# ML estimates for possibly hypothetical materials (not simulated directly)

## gold copper silicide Au₂Cu₅Si₂ (#14), (001) surface
ML-r2SCAN meta-GGA results
work function: 4.76 eV

## strontium calcium bismuth sulfide Sr₂Ca₂Bi₂S (#139)
ML-HSE06 hybrid DFT results
electronic permittivity: 9.0

## Ni (111)–antimonene monolayer interface
ML-r2SCAN+rVV10 results
unrelaxed work of separation: 1.63 J/m²

## ZnHf (Pmma), (111) surface
ML-r2SCAN meta-GGA results
work function: 3.99 eV

## P3121 BaZnO2(0001) on Pnma Ca2Sn(001)
ML-r2SCAN+rVV10 with HSE06 band edges results
valence offset (film less substrate): -3.58 eV

## rubidium vanadium nitride RbVN₂ (#15)
ML-r2SCAN meta-GGA results
bulk modulus: 35.5 GPa

## Li₂AuMg intermetallic (#216), (100) surface
ML-r2SCAN meta-GGA results
surface energy: 0.82 J/m2

## ruthenium rhodium germanide RuRhGe₃ (#116)
ML-r2SCAN meta-GGA results
bulk modulus: 160 GPa

## CaNb₂O₆ (100) (Pbcn)/PbTi₃O₇ (001) (P2₁/m) heterojunction
ML-r2SCAN+rVV10 with HSE06 band edges results
valence offset (film less substrate): -1.06 eV

## magnesium tungsten oxide Mg₇W₆O₁₉ (#2)
ML-HSE06 hybrid DFT results
predicted band gap: 1.61 eV

## magnesium indium oxide MgIn₂O₄ (#17)
ML-r2SCAN+rVV10 results
mean lattice thermal conductivity with one isotope of each element at 300 K by the Boltzmann equation in r2SCAN: 11.8 W/(m K)

## Cu with S in solid solution (700 K)
ML-r2SCAN meta-GGA results
free energy of segregation to grain boundaries: -0.96 eV

## TaS₂–BiOI monolayer interface
ML-r2SCAN+rVV10 with HSE06 band edges results
remark: this method failed a lab check
electron barrier: 1.22 eV

## niobium silicide Nb₅Si₃ (#193), neutral Nb vacancy, Nb-rich conditions
ML-r2SCAN meta-GGA results
formation energy: 2.26 eV

## InAsSb (12.5% Sb)/AlPSb (81.25% Sb) heterostructure, strained to InAs (001)
ML-HSE06+SOC results
remark: this method failed a lab check
electron barrier from the first layer into the second: 1.15 eV

## palladium germanide Pd₂Ge (#62), Pd and Ge on each other's sites, charge: 0
ML-r2SCAN meta-GGA results
energy to exchange two nearby atoms: 2.27 eV

## Rh (110)–ZrNCl monolayer interface
ML-r2SCAN+rVV10 with HSE06 band edges results
remark: this method failed a lab check
electron barrier: 0.06 eV

## YPSe3S (P-1), I on Se's site
ML-HSE06 hybrid DFT results
remark: further charges may be stable
transition level above valence band (0/-1): 1.49 eV

## scandium niobium oxide ScNbO₄ (#30), Nb-on-Sc antisite defect
ML-HSE06 hybrid DFT results
remark: further charges may be stable
transition level above valence band (0/-1): 4.51 eV

## bismuth tin oxide Bi₂SnO₆ (#33), (100) surface
ML-r2SCAN meta-GGA results
ionization potential: 6.11 eV

## Ba2CuIr3O12 (P-1), (1-21) surface
ML-r2SCAN meta-GGA results
work function: 5.57 eV

## Na (110)/TiO2-terminated SrTiO₃ (001) interface
ML-r2SCAN+rVV10 with HSE06 band edges results
electron barrier: -0.21 eV

## a-Ho₀.₉Hf₀.₁O₁.₁₃N₀.₂₈ on a GaN substrate
ML-r2SCAN with hybrid band edges results
remark: a learned potential made the glass; this method failed a lab check; 4f levels left out
electron barrier: 1.14 eV

## InTl₃At₄ (#139), (101) surface
ML-r2SCAN+rVV10 results
ionization potential: 4.98 eV

## yttrium cobalt germanide Y₃CoGe₂ (#62), (100) surface
ML-r2SCAN meta-GGA results
work function: 3.43 eV

## MnZr₃₀Ge₃AsP₁₈ (#10)
ML-r2SCAN meta-GGA results
shear modulus: 82 GPa

## Y₃Al₅O₁₂ (110) (Ia3̄d)/K₂Te (110) (Fm3̄m)
ML-r2SCAN+rVV10 results
remark: this method failed a lab check
work of separation: 1.11 J/m²

## Li4CrF6 (Ibam)
ML-r2SCAN+U and HSE06 results
static dielectric constant: 7.1

## ThAu₃ intermetallic (#221), (110) surface
ML-r2SCAN meta-GGA results
work function: 4.09 eV

## a-ZrO₂ with a crystalline HfAl metal gate
ML-r2SCAN meta-GGA results
remark: a learned potential made the glass; this method failed a lab check
effective work function: 3.66 eV

## Hf3Co2Fe4 (P-6)
ML-r2SCAN meta-GGA results
shear modulus: 63 GPa

## yttrium scandium titanium oxide YSc₂TiO₈ (#65)
ML-r2SCAN meta-GGA results
plasma frequency: 1.47 eV